Properties predicted by machine learning for known or invented materials (not simulated directly):

Q: What does ML-HSEsol give for triclinic Al2 Au2 Cs4 Cu1 H3 Te4 [P-1, triclinic]?
A: The static dielectric constant ε0 is 8.3.

Q: What does ML-r²SCAN+rVV10 give for cubic Cu₃VS₄(110) covered by rhombohedral RbLaO₂(0001) (remark: this method failed a lab check)?
A: The interfacial work of separation is 0.71 J/m2.

Task: estimate the ML-DFT-HSE06 result for monoclinic B1 Mn1 S4 Sb1 [P2₁, monoclinic].
Answer: electronic contribution to the dielectric constant 6.63

Q: What does ML-DFT-HSE06 give for tetragonal Cd2 Si1 Te4 [I-42m, tetragonal]?
A: The enthalpy of formation is -0.36 eV/atom.

Q: What does ML-DFT-HSE06 give for the (100) surface of Y3CuO5 [P21/m] (from the bulk band edges)?
A: The ionization potential (IP) is 5.25 eV.

Task: estimate the ML-DFT-HSE06 result for Ba2HfSnO6 [P21/c].
Answer: electronic contribution to the dielectric constant 4.00

Task: estimate the ML-r²SCAN+rVV10 result for trigonal Mo1 Se1 Te3 W1 [P3m1, trigonal].
Answer: electron band mass 0.55 m₀

Task: estimate the ML-DFT-r2SCAN result for a-Si₃₈.₃Ca₅.₇O₃.₄N₅₂.₆ (remark: a learned potential made the glass).
Answer: εs 9.5

Q: What does ML-DFT-r2SCAN give for Ti₂Pd₃ on a Si(110) substrate, with In segregation?
A: The interfacial energy is 0.20 J/m2.

Q: What does ML-r²SCAN+rVV10 with HSE06 band edges give for a CrB-type NiB(110)/orthorhombic KO(110) stack, lattice match 3 (remark: this method failed a lab check)?
A: The φBn is 2.54 eV.

Task: estimate the ML-r²SCAN+rVV10 result for a-Hf-Mg-O (cation ratio Hf:Mg = 92:8) (remark: a learned potential made the glass).
Answer: ΔEf -3.69 eV/atom

Q: What does ML-DFT-HSE06 give for tetragonal C4 Mg1 N4 Pt1(111) surface [P4₂/mcm, tetragonal] (from the bulk band edges)?
A: The ionization potential (IP) is 8.37 eV.